{"formula": "B₆O(0001)/GaAs(110) heterojunction", "xc": "ML-r2SCAN+rVV10 with HSE06 band edges", "valence band offset ΔEv (positive if lower in GaAs) [eV]": -1.81}
{"formula": "AuI(001)/cubic CdS(110) heterojunction", "xc": "ML-r2SCAN+rVV10 with HSE06 band edges", "valence band offset ΔEv (positive if lower in CdS) [eV]": 1.25}
{"formula": "F-43m BeSe(110) on Pnnm CaCl2(010)", "xc": "ML-r2SCAN+rVV10 with HSE06 band edges", "valence band offset ΔEv (positive if lower in CaCl₂) [eV]": 2.62}
{"formula": "I4/mmm Ba2ZnN2(110) on Ia-3 Y2O3(110)", "xc": "ML-r2SCAN+rVV10 with HSE06 band edges", "valence band offset ΔEv (positive if lower in Y₂O₃) [eV]": 2.30}
{"formula": "Pnma YCrO3(001) on Pm-3m CsBr(110), fit 2", "xc": "ML-r2SCAN+rVV10 with HSE06 band edges", "valence band offset ΔEv (positive if lower in CsBr) [eV]": 1.41}
{"formula": "PbZrO₃(011)/Ba₂ZrO₄(001) heterojunction", "xc": "ML-r2SCAN+rVV10 with HSE06 band edges", "valence band offset ΔEv (positive if lower in Ba₂ZrO₄) [eV]": 0.26}
{"formula": "ZnRh₂O₄(110)/monoclinic BiVO₄(010) heterojunction", "xc": "ML-r2SCAN+rVV10 with HSE06 band edges", "valence band offset ΔEv (positive if lower in BiVO₄) [eV]": 1.03}
{"formula": "Mg₂Ge(111)/HfSiO₄(101) heterojunction", "xc": "ML-r2SCAN+rVV10 with HSE06 band edges", "valence band offset ΔEv (positive if lower in HfSiO₄) [eV]": 4.90}
{"formula": "R-3m B6P(10-11) on P-31m CaSb2O6(11-20)", "xc": "ML-r2SCAN+rVV10 with HSE06 band edges", "valence band offset ΔEv (positive if lower in CaSb₂O₆) [eV]": 2.77}
{"formula": "HfO₂(010) (Pbca)/K₂PdCl₄(001) heterojunction", "xc": "ML-r2SCAN+rVV10 with HSE06 band edges", "valence band offset ΔEv (positive if lower in K₂PdCl₄) [eV]": -2.09}
{"formula": "tetragonal BaTiO₃(100)/CuGaO₂(011̄2) heterojunction", "xc": "ML-r2SCAN+rVV10 with HSE06 band edges", "valence band offset ΔEv (positive if lower in CuGaO₂) [eV]": -1.90}
{"formula": "CaTiO₃(010)/trigonal La₂O₃(0001) heterojunction", "xc": "ML-r2SCAN+rVV10 with HSE06 band edges", "valence band offset ΔEv (positive if lower in La₂O₃) [eV]": -0.42}
{"formula": "Pm-3m Mg3NF3(100) on Fm-3m KF(100), fit 2", "xc": "ML-r2SCAN+rVV10 with HSE06 band edges", "valence band offset ΔEv (positive if lower in KF) [eV]": 4.05}
{"formula": "GeS(100)/Bi₂O₂Se(103) heterojunction", "xc": "ML-r2SCAN+rVV10 with HSE06 band edges", "valence band offset ΔEv (positive if lower in Bi₂O₂Se) [eV]": 0.83}
{"formula": "GaSe(0001) (P6₃/mmc)/InGaP₂(100) [zincblende (110)] heterojunction", "xc": "ML-r2SCAN+rVV10 with HSE06 band edges", "valence band offset ΔEv (positive if lower in InGaP₂) [eV]": -0.12}
{"formula": "R-3m LiCoO2(10-14) on I4/mmm Ca4Sb2O(001)", "xc": "ML-r2SCAN+rVV10 with HSE06 band edges", "valence band offset ΔEv (positive if lower in Ca₄Sb₂O) [eV]": -2.47}
{"formula": "MgV₂O₆(101̄)/PbTe(110) heterojunction", "xc": "ML-r2SCAN+rVV10 with HSE06 band edges", "valence band offset ΔEv (positive if lower in PbTe) [eV]": -3.59}
{"formula": "BaF₂(111)/rhombohedral Al₂O₃(011̄2) heterojunction", "xc": "ML-r2SCAN+rVV10 with HSE06 band edges", "valence band offset ΔEv (positive if lower in Al₂O₃) [eV]": -2.51}
{"formula": "P-43n Ag3PO4(110) on Pn-3m Cu2O(110), fit 2", "xc": "ML-r2SCAN+rVV10 with HSE06 band edges", "valence band offset ΔEv (positive if lower in Cu₂O) [eV]": -0.76}
{"formula": "SnO₂(101)/SrCu₂O₂(100) heterojunction", "xc": "ML-r2SCAN+rVV10 with HSE06 band edges", "valence band offset ΔEv (positive if lower in SrCu₂O₂) [eV]": -1.98}
{"formula": "F-43m GaAs(110) on Fm-3m Mg2Ge(111)", "xc": "ML-r2SCAN+rVV10 with HSE06 band edges", "valence band offset ΔEv (positive if lower in Mg₂Ge) [eV]": -0.48}
{"formula": "Fm-3m Xe(111) on Pm-3m BaSnO3(100), fit 3", "xc": "ML-r2SCAN+rVV10 with HSE06 band edges", "valence band offset ΔEv (positive if lower in BaSnO₃) [eV]": -1.42}
{"formula": "hexagonal BN(0001)/GaAs(100) heterojunction", "xc": "ML-r2SCAN+rVV10 with HSE06 band edges", "valence band offset ΔEv (positive if lower in GaAs) [eV]": -2.48}
{"formula": "Dy₂O₃(110)/InGaAs₂(112) [zincblende (110)] heterojunction", "xc": "ML-r2SCAN+rVV10 with HSE06 band edges", "remark": "4f levels left out", "valence band offset ΔEv (positive if lower in InGaAs₂) [eV]": -2.59}